Surrogate-model predictions

formula & method & remark & ideal work of separation (W_sep) [J/m2] \\
\hline
Pnma CaH2(001) on Immm K2PtS2(011) & ML-r2SCAN+rVV10 & - & 0.86 \\
P6_3/mmc Hf(0001) on top of P6_322 SrTa4O11(10-12) & ML-r2SCAN+rVV10 & this method failed a lab check: work of separation & 2.77 \\
Fd-3m LiZn(100) on top of P-62m Pd2Si(10-10) & ML-r2SCAN+rVV10 & - & 2.61 \\
P6_3/mmc Hf2S(0001) on top of Pna2_1 BeSiN2(100) & ML-r2SCAN+rVV10 & this method failed a lab check: work of separation & 3.34 \\
P-62m TaN(10-10) on top of P6_3/mmc Ti3Al(20-21) & ML-r2SCAN+rVV10 & - & 5.25 \\
P4/nmm PaAs2(001) on top of Fm-3m ScSb(100) & ML-r2SCAN+rVV10 & - & 1.67 \\
I4/mmm Pt2Si(100) on top of I4_1/a BaMoO4(001) & ML-r2SCAN+rVV10 & this method failed a lab check: work of separation & 0.59 \\
C2/m Ni3Sn4(100) on top of Fd-3m YNi2(100) & ML-r2SCAN+rVV10 & - & 3.13 \\